Machine-learning estimates, not calculations

When Si-ended Ti3SiC2(0001) covered by Nb(110) is calculated with ML-r²SCAN+rVV10 (remark: this method has passed no lab check, and failed one on pairs that react), the interface separation energy is 4.74 J/m².
We ran ML-r²SCAN+rVV10 on chalcopyrite MgGeP2(110) with a rhombohedral AgInO2(01-12) overlayer and found that its work of separation per unit area is 1.34 J/m².
When Pd(111) on MgB2(10−11) (aluminium diboride structure) is calculated with ML-r²SCAN+rVV10 (remark: this method has passed no lab check, and failed one on pairs that react), the interface separation energy is 3.84 J/m².
When orthorhombic RuSb2(110) with a tetragonal NbTe4(111) overlayer is calculated with ML-r²SCAN+rVV10 (remark: this method failed a lab check: work of separation), the work of separation per unit area is 1.05 J/m².
When P42/n Zr3Ge(100) on Fm-3m Pd(111) is calculated with ML-r²SCAN+rVV10, the work of separation per unit area is 4.63 J/m².
When cubic SrMg(111) with a trigonal ZrTe2(0001) overlayer is calculated with ML-r²SCAN+rVV10, the work of separation per unit area is 1.23 J/m².
We ran ML-r²SCAN+rVV10 on cubic Laves phase HfMo2(110) with a face-centered cubic Pt(110) overlayer and found that its work of separation per unit area is 5.76 J/m².
We ran ML-r²SCAN+rVV10 on orthorhombic BaZnF4(010) with a hexagonal MoC(10-10) overlayer (remark: this method failed a lab check: work of separation) and found that its work of separation per unit area is 0.44 J/m².
We ran ML-r²SCAN+rVV10 on rhombohedral Bi4Se3(0001) with an orthorhombic VB(001) overlayer and found that its work of separation per unit area is 1.77 J/m².
We ran ML-r²SCAN+rVV10 on tetragonal CuAlS2(110) with a cubic CdSe(110) overlayer and found that its work of separation per unit area is 0.53 J/m².
We ran ML-r²SCAN+rVV10 on PtSi(210) covered by Hf(0001) (remark: this method has passed no lab check, and failed one on pairs that react) and found that its interface separation energy is 4.13 J/m².
We ran ML-r²SCAN+rVV10 on tetragonal TlAlF4(001) with a tetragonal TaO2(110) overlayer (remark: this method failed a lab check: work of separation) and found that its work of separation per unit area is 0.32 J/m².
We ran ML-r²SCAN+rVV10 on Ta2B(101) covered by Sn(100) (remark: this method has passed no lab check, and failed one on pairs that react) and found that its interface separation energy is 2.96 J/m².
When B1 KF(100) with a cubic LaPd3(100) overlayer is calculated with ML-r²SCAN+rVV10 (remark: this method failed a lab check: work of separation), the work of separation per unit area is 0.49 J/m².
When FeB-type ZrGe(110) with a hexagonal TiB2(0001) overlayer is calculated with ML-r²SCAN+rVV10, the work of separation per unit area is 3.46 J/m².
We ran ML-r²SCAN+rVV10 on cubic ZnGa2O4(111) with a trigonal MgAl2C2(0001) overlayer and found that its work of separation per unit area is 2.25 J/m².
We ran ML-r²SCAN+rVV10 on Ta3N5(110) covered by La(001) (remark: this method failed its lab check) and found that its interface separation energy is 2.14 J/m².
We ran ML-r²SCAN+rVV10 on antiperovskite Ti3AlC(100) with a cubic LaCd(100) overlayer and found that its work of separation per unit area is 2.22 J/m².
We ran ML-r²SCAN+rVV10 on cubic BaO(100) with a tetragonal CuMnAs(001) overlayer (remark: this method failed a lab check: work of separation) and found that its work of separation per unit area is 1.22 J/m².
When RuAl(110) on RuB2(110) (ruthenium diboride structure) is calculated with ML-r²SCAN+rVV10 (remark: this method has passed no lab check, and failed one on pairs that react), the interface separation energy is 4.26 J/m².
When tetragonal Ti2N(210) with a cubic AcH2(111) overlayer is calculated with ML-r²SCAN+rVV10, the work of separation per unit area is 1.78 J/m².
We ran ML-r²SCAN+rVV10 on Pt-ended PtCoO2(0001) covered by CuZn(110) (remark: this method has passed no lab check, and failed one on pairs that react) and found that its interface separation energy is 4.76 J/m².
When cubic GaP(110) with a tetragonal FePd(101) overlayer is calculated with ML-r²SCAN+rVV10 (remark: this method failed a lab check: work of separation), the work of separation per unit area is 2.05 J/m².
When Pm-3m BaMoO3(111) on P-3m1 CaI2(0001) is calculated with ML-r²SCAN+rVV10 (remark: this method failed a lab check: work of separation), the work of separation per unit area is 0.35 J/m².